Machine-learning estimates for known or invented materials:

## monoclinic BaAl8Ag4Au8 (space group C2/m, No. 12)
ML-r2SCAN meta-GGA results
bulk modulus: 102 GPa